Calculated results with some random noise added

monoclinic ZrO2, Hf on Zr's site next to Ta on Zr's site | approximate HSE06 | binding energy of the 0 complex 0.07 eV
α-quartz SiO2 (space group P3221), C on O's site next to interstitial F | approximate HSE06 (remark: C_O–F_i can rearrange into a lower defect; F_i can rearrange into a lower defect) | stabilization energy of the pair in C_O(+2) + F_i(-1) → C_O–F_i(+1) 5.06 eV
hafnon, HfSiO4, H_i interstitial beside P in place of one Si atom | approximate HSE06 (remark: the host may rearrange around P_Si–H_i(-6); some electrons of P_Si–H_i(-6) may be the host's own; P_Si–H_i(-6) may not be converged; some electrons of P_Si(-5) may be the host's own; P_Si(-5) may not be converged) | reaction energy gain for P_Si(-5) + H_i(-1) → P_Si–H_i(-6) 0.26 eV
molybdenite (MoS2) (space group P63/mmc), Re_Mo-H_i pair | approximate HSE06 (remark: the donor level of Re_Mo is probably too deep) | energy lowering upon pairing, Re_Mo(0) + H_i(0) → Re_Mo–H_i(0) 0.8 eV
alpha-Al2O3 (space group R-3c), Hf-on-Al substitution and Ge occupying one Al site side by side | approximate HSE06 | equilibrium binding energy at the valence band's top -0.55 eV
β-Ga2O3, Hf in place of one Ga atom paired with Zn in place of one Ga atom | approximate HSE06 | neutral binding energy 3.88 eV
bulk 2H-WS2, N in place of one S atom paired with O at a S site | approximate HSE06 (remark: N_S–O_S(0) has its parts in two layers) | fixed-charge binding energy (q = 0) -0.05 eV
wurtzite AlN (space group P63mc), Hf on Al's site next to Si on Al's site | approximate HSE06 | binding energy of the complex formed via Hf_Al(0) + Si_Al(+1) → Hf_Al–Si_Al(+1) 0.12 eV
hexagonal BN, C on N's site next to O on N's site | approximate HSE06 | neutral complex dissociation energy 4.1 eV
silicon, S on Si's site next to interstitial Ni | approximate HSE06 | binding energy (positive if they attract) (Fermi level at the valence band's top) 0.36 eV
wurtzite GaN (space group P63mc), nearest-neighbour pair of a vacancy left by a missing Ga atom and a single N vacancy | approximate HSE06 | binding energy of the pair in charge state +1 2.35 eV
cassiterite (SnO2), Al on the Sn sublattice in the first coordination shell of one Nb atom in place of a host Sn atom | approximate HSE06 | association energy for Al_Sn(0) + Nb_Sn(+1) → Al_Sn–Nb_Sn(+1) 0.17 eV
In0.5Ga0.5As, with In and Ga in alternate (001) planes (the real alloy is mostly random), complex of C substituting for As and a H interstitial | approximate HSE06 | binding energy with the Fermi level at mid-gap 1.85 eV
hexagonal La2O3, Al_La-N_O complex | approximate HSE06 | binding energy in the neutral charge state -0.04 eV
rhombohedral LaAlO3 (space group R-3c), empty La lattice site adjacent to the Mg-on-Al substitution | approximate HSE06 | binding energy of the complex formed via Mg_Al(-1) + v_La(-2) → Mg_Al–v_La(-3) -0.18 eV
C-type Y2O3, aluminum replacing an yttrium atom next to an oxygen interstitial | approximate HSE06 | binding energy for Al_Y(+1) + O_i(+1) → Al_Y–O_i(+2) 1.16 eV
cuprite Cu2O, one Cl atom in place of a host O atom and a single Cl atom replacing O on neighbouring sites | approximate HSE06 (remark: the host may rearrange around Cl_O(-1)) | complex binding energy, Cl_O(-1) + Cl_O(-1) → Cl_O–Cl_O(-2) 0.92 eV
hexagonal GeO2, P on Ge's site next to a vacancy of O | approximate HSE06 (remark: the host may rearrange around P_Ge(-1)) | complex binding energy, P_Ge(-1) + v_O(0) → P_Ge–v_O(-1) -0.16 eV